# Neural-network predictions for possibly hypothetical materials

## Mg4HgCd3 in I4/mmm
ML-r2SCAN results
real part ε1 of the complex permittivity for 633 nm light: -29.6